Machine-learning estimates, not calculations

We ran ML-estimated r2SCAN+rVV10 on Fm-3m Au(100) on Pnma Ca3SiO(100) (remark: this method failed a lab check: work of separation) and found that its work of separation per unit area is 2.05 J m⁻².
We ran ML-estimated r2SCAN+rVV10 on niobium(111)/Ti$_{2}$AlC(0001) and found that its work of separation per unit area is 3.83 J m⁻².
We ran ML-estimated r2SCAN+rVV10 on W(110) on GeO2(100) (rutile structure) (remark: this method failed a lab check: a work of adhesion's change between two substrates) and found that its interface separation energy is 2.82 J m⁻².
When aluminum(001) on top of lithium tantalate (11$\bar{2}$0) is calculated with ML-estimated r2SCAN+rVV10 (remark: this method failed a lab check: a work of adhesion's change between two substrates), the interface separation energy is 1.17 J m⁻².
When C2/m TaSb2(20-1) on Pnma PdGe(011) is calculated with ML-estimated r2SCAN+rVV10, the work of separation per unit area is 1.54 J m⁻².
When platinum(110)/silver selenate (111) is calculated with ML-estimated r2SCAN+rVV10 (remark: this method failed a lab check: work of separation), the work of separation per unit area is 1.81 J m⁻².
When ruthenium(10$\bar{1}$1)/nickel nitride (11$\bar{2}$1) is calculated with ML-estimated r2SCAN+rVV10, the work of separation per unit area is 5.22 J m⁻².
When ZrRu(110)/dinickel silicide (101) is calculated with ML-estimated r2SCAN+rVV10, the work of separation per unit area is 4.2 J m⁻².